# Values estimated by a neural network (not simulated directly)

[ML-r2SCAN] MgAg2ZnTi (P3m1): imaginary part of the interband dielectric function at 0.5 eV = 48